Estimates for ideal, clean interfaces

Crystal, Functional, Remark, Interfacial work of separation [J/m²]
L10 MnPt(110) on tetragonal HfH₂(101), ML-estimated r2SCAN+rVV10, -, 3
cubic AcH₂(111) on hexagonal Mg(0001), ML-estimated r2SCAN+rVV10, -, 1.1
orthorhombic ZrPtGe(100) on cubic BaO(100), ML-estimated r2SCAN+rVV10, this method failed a lab check: work of separation, 2.1
orthorhombic TlI(001) on ferroelectric orthorhombic HfO₂(110), ML-estimated r2SCAN+rVV10, -, 0.7
hexagonal Mo₂GaC(0001) on rhombohedral RbSmSe₂(0001), ML-estimated r2SCAN+rVV10, this method failed a lab check: work of separation, 0.5
hexagonal WSe₂(0001) on tetragonal BaHI(001), ML-estimated r2SCAN+rVV10, -, 0.2
fcc Pb(111) on L12 HfIr₃(111), ML-estimated r2SCAN+rVV10, -, 2.6
hexagonal LaCu₂(0001) on monoclinic GdNbO₄(010), ML-estimated r2SCAN+rVV10, this method failed a lab check: work of separation, 1.3